# Surrogate-model predictions for materials that may not exist (not calculations)

Task: estimate the ML-DFT (r2SCAN) result for BaTaNb6Bi2O9 [Cmmm].
Answer: formation energy from the elements -2.3 eV/atom

Task: estimate the ML-r²SCAN+rVV10 with HSE06 band edges result for the face-centered cubic Ag(100)/orthorhombic Sr2Ta2O7(010) interface (remark: this method failed a lab check).
Answer: electron injection barrier 0.4 eV